Estimated by a model fitted to DFT

Formula, Functional, Remark, Work of separation [J/m²]
Ti₂N(110) [P4₂/mnm] on a NbB(111) [Cmcm] substrate, ML-r²SCAN+rVV10, -, 4.1
Ibam V6Si5(110) on P21/c MoO2(10-1), ML-r²SCAN+rVV10, -, 2.5
NbB(010) [Cmcm] on an InTaO₄(110) [P2/c] substrate, ML-r²SCAN+rVV10, this method failed a lab check: work of separation, 2.7
Ni₂B(110) [I4/mcm] on a Ni₃Se₂(101̄1) [R32] substrate, ML-r²SCAN+rVV10, -, 2.4
V-terminated SrVO₃(001)–Au(001) interface, ML-r²SCAN+rVV10, "this method has passed no lab check, and failed one on pairs that react", 1
TiH₂(101) [I4/mmm] on a SiC(111)A [F4̄3m] substrate, ML-r²SCAN+rVV10, this method failed a lab check: work of separation, 3.1
Fm-3m Co(100) on Pbam Ti9Se2(010), ML-r²SCAN+rVV10, -, 3.5
Pd(110) [Fm3̄m] on a Ca₃Ti₂O₇(100) [Cmc2₁] substrate, ML-r²SCAN+rVV10, this method failed a lab check: work of separation, 1.3
F-43m TmNiSb(110) on P21/m Bi2In4S9(001), ML-r²SCAN+rVV10, -, 1.6
MgF₂(100)–Cu(001) interface, ML-r²SCAN+rVV10, this method failed a lab check: a work of adhesion's change between two substrates, 0.4
TiSe(101̄0) [P6₃/mmc] on a HfW₂(100) [Fd3̄m] substrate, ML-r²SCAN+rVV10, -, 2.8
Pnma Ru2Si(001) on Pmn21 Cu2HgSiSe4(010), ML-r²SCAN+rVV10, this method failed a lab check: work of separation, 1.5
C2/m TaSb2(20-1) on P43212 ZnP2(001), ML-r²SCAN+rVV10, this method failed a lab check: work of separation, 0.6
Fd-3m LaMg2(100) on Fm-3m Cs2GeF6(110), ML-r²SCAN+rVV10, this method failed a lab check: work of separation, 0.6
VSi-terminated V₃Si(001)–Ce(111) interface, ML-r²SCAN+rVV10, "this method has passed no lab check, and failed one on pairs that react", 3.2
Ni₃Ge(100) [Pm3̄m] on an YSi₂(001) [I4₁/amd] substrate, ML-r²SCAN+rVV10, -, 4.7